Estimated by a model fitted to DFT

At the ML-predicted r²SCAN+rVV10 level, ThRh3(110) [Pm-3m] on Ir3Si(110) [I4/mcm] shows a separation work of 4.9 J/m². At the ML-predicted r²SCAN+rVV10 level, NiAl(110) [Pm-3m] on Zr5Si3(10-11) [P6_3/mcm] shows a separation work of 2.9 J/m². According to ML-predicted r²SCAN+rVV10, LaZn(110) [Pm-3m] on BaAgP(10-10) [P6_3/mmc] (remark: this method failed a lab check: work of separation) has a separation work of 1.2 J/m². According to ML-predicted r²SCAN+rVV10, P-3m1 PtSe2(0001) on Pnma GeS(100) (remark: this method failed a lab check: work of separation) has a separation work of 0.4 J/m². According to ML-predicted r²SCAN+rVV10, RbAu(110) [Pm-3m] on InVO4(010) [Cmcm] has a separation work of 0.8 J/m². At the ML-predicted r²SCAN+rVV10 level, CrB4(101) [Pnnm] on LuS(100) [Fm-3m] shows a separation work of 2.6 J/m². According to ML-predicted r²SCAN+rVV10, TiTc(110) [Pm-3m] on Mg(10-11) [P6_3/mmc] has a separation work of 2.5 J/m². According to ML-predicted r²SCAN+rVV10, HoTl(110) [Pm-3m] on Pd7Se2(10-1) [P2_1/c] has a separation work of 3.1 J/m².